# Values estimated by a neural network for real and hypothetical materials

With ML-DFT (r2SCAN), we obtain for Au10Bi11Sr10 (C2/m) a transverse sound speed of 1.57 km/s.
Calculations on Ta2PdO7 (C2221) with ML-r2SCAN+rVV10 shifted to the HSE06 gap yield a refractive index at 589 nm of 2.74.